At the ML-r2SCAN+rVV10 level, melt-quenched amorphous Si0.56Al0.44O1.25N0.35 (remark: a learned potential made the glass) shows a formation energy of -2.58 eV/atom. At the ML-r2SCAN with hybrid band edges level, Ga2AsSb covered by amorphous NdLaO3 (remark: a learned potential made the glass; this method failed a lab check; 4f levels left out) shows an electron tunneling barrier of 2.36 eV. At the ML-r2SCAN meta-GGA level, the (120) BiScO3 surface [Pna2_1] (from the bulk band edges) shows a valence band maximum below the vacuum level of 5.85 eV. At the ML-DD-RSH-CAM level, W(Ta) in Ag3TaS4 [P-43m] (remark: further charges may be stable) shows a trap level Et − Ev (0/-) of 2.83 eV. According to ML-r2SCAN+rVV10, C-terminated WC(0001) (tungsten carbide type) covered by Al(111) (remark: this method failed a lab check) has a work of separation of 5.02 J/m². At the ML-r2SCAN meta-GGA level, Hf2TaN [P6_3/mmc] (remark: without LO-TO splitting) shows a highest phonon wavenumber at q = 0 (without LO–TO splitting) of 528 1/cm. According to ML-r2SCAN meta-GGA, SiO2/HfO2 (amorphous, oxide dipole layer with Tc/Na = 75/25) (remark: a learned potential made the glass; this method failed a lab check; the HfO2 is largely crystalline) has a ΔVT of -0.720 V. According to ML-r2SCAN meta-GGA, sulfur in aluminum at 700 K has a free energy of solute segregation to grain boundaries of -1.04 eV. According to an ML model of the study of adsorption in HSE06 (starting from r2SCAN+rVV10's structures), the (001) CaCd2S3 surface [Imm2] has an adsorption energy E_ads of S at the HSE06 level of 0.82 eV. According to ML-r2SCAN+rVV10 with HSE06 band edges, a hexagonal MoP(0001)/cubic KMgF3(100) stack (remark: this method failed a lab check) has a Schottky barrier to the conduction band of 3.29 eV. At the ML-r2SCAN meta-GGA level, the (10-11) V6Fe2Pd5 surface [P3_121] shows an electron work function of 4.14 eV. According to ML-r2SCAN meta-GGA, V(O)× in ScSbO [P4/nmm] (O-rich chemical potentials) has a formation energy of 5.82 eV. According to ML-r2SCAN with HSE06 band edges, Y(i) in La3YO6 [R-3] (in the growth regime where the defect forms most readily) (remark: further charges may be stable) has a formation energy (EF = Eg/2) of -1.12 eV. At the ML-BEEF-vdW, on RPBE's structures level, the (100) ScTi2Co3 surface [P4/mmm] shows an energy of adsorption Ead of hydrogen at the BEEF-vdW level of -0.84 eV. At the ML-r2SCAN+rVV10 level, Fm-3m NaF(100) on Ibam SiS2(110) (remark: this method failed a lab check) shows a work of separation of 0.14 J/m². According to ML-r2SCAN+rVV10, melt-quenched amorphous ZnO-In2O3-Ga2O3 (molar ratio 76.5:13.6:9.9) (remark: a learned potential made the glass) has a formation energy of -1.68 eV/atom. At the ML-r2SCAN meta-GGA level, Ca3O2Ga9 [Immm] shows a plasma energy of 4.00 eV. At the ML-r2SCAN meta-GGA level, Ba8Na2LiFe2Pd3 [R-3] shows a shear modulus of elasticity of 6.6 GPa. At the ML-r2SCAN meta-GGA level, a dilute Pd solute in Ga [Im-3m] shows an impurity solution energy relative to its pure element of -1.04 eV. According to ML-r2SCAN with hybrid band edges, GaN covered by amorphous Tb2O3 (remark: a learned potential made the glass; this method failed a lab check; 4f levels left out) has an electron tunneling barrier of 1.19 eV. According to ML-HSE06 hybrid DFT, CaPd2O5 [Pc] (remark: without LO-TO splitting) has a highest phonon wavenumber at q = 0 (without LO–TO splitting) of 699 1/cm. At the ML-r2SCAN+rVV10 with HSE06 band edges level, cubic LiZnP(110) on top of cubic ZnAl2O4(110) shows a VBM of LiZnP relative to ZnAl2O4 of 3.44 eV. At the ML-r2SCAN meta-GGA level, the (30-1) surface of Co3S4 [C2/m] shows an electron work function of 5.48 eV. At the ML-r2SCAN meta-GGA level, melt-quenched amorphous SiO2–Y2O3 (71 mol% SiO2, 29 mol% Y2O3) (remark: a learned potential made the glass) shows a formation energy of -3.33 eV/atom. According to ML-r2SCAN with HSE06 band edges, Be(In) in double perovskite Ca2InSbO6 (in the growth regime where the defect forms most readily) (remark: further charges may be stable) has a formation energy (EF = Eg/2) of 1.55 eV. At the ML-r2SCAN+rVV10 with HSE06 band edges level, a cubic LaNi2(100)/tetragonal Cu2ZnGeSe4(101) stack (remark: this method failed a lab check) shows a Schottky barrier to the conduction band of 0.05 eV. At the ML-DD-RSH-CAM level, Ge vacancy in Y6MnGe2S14 [P3] (remark: further charges may be stable) shows a trap level Et − Ev (0/-) of 1.73 eV. According to ML-r2SCAN+rVV10, KInPH [R3m] has a valence-band hole effective mass of 0.73 m0. At the ML-r2SCAN with HSE06 band edges level, V(Sn) in Sc4Sn3O12 [P-1] (in the growth regime where the defect forms most readily) (remark: further charges may be stable) shows a formation energy (EF = Eg/2) of 4.65 eV. At the ML-r2SCAN meta-GGA level, V(O)× in Fe2Si2O7 [P2_1/c] (O-rich chemical potentials) shows a formation energy of 4.18 eV. According to ML-r2SCAN meta-GGA, the interface between SbTi and amorphous HfO2 (remark: a learned potential made the glass) has an unrelaxed W_sep of 1.41 J/m². According to ML-r2SCAN meta-GGA, the interface between largely disordered Ca and amorphous Al2O3, interfacial oxygen 7 nm⁻² (remark: a learned potential made the glass) has an unrelaxed W_sep of 2.54 J/m².